Estimated by a model fitted to DFT

{"formula": "polar orthorhombic HfO2", "case": "B on Hf's site next to B on Hf's site", "xc": "ML-predicted HSE06", "binding energy associated with B_Hf(0) + B_Hf(0) → B_Hf–B_Hf(0) [eV]": 1.41}
{"formula": "4H-SiC", "case": "Se_C-Sn_C pair", "xc": "ML-HSE06", "binding energy (positive if they attract) (Se_C(0) + Sn_C(0) → Se_C–Sn_C(0)) [eV]": -0.04}